{"compound": "La2Sc2Ti3Ge3Pt4", "space_group": "Amm2", "method": "ML-DFT (r2SCAN)", "ΔEf [eV atom⁻¹]": -1.04}
{"compound": "BaNi2Sb2", "space_group": "C2/m", "method": "ML-DFT (r2SCAN)", "ΔEf [eV atom⁻¹]": -0.59}
{"compound": "BaAg2PdF6", "space_group": "No. 12", "method": "ML-DFT (r2SCAN)", "ΔEf [eV atom⁻¹]": -2.11}
{"compound": "LiAg3Ca4Zn4Ga4O16", "space_group": "No. 12", "method": "ML-DFT (r2SCAN)", "ΔEf [eV atom⁻¹]": -1.99}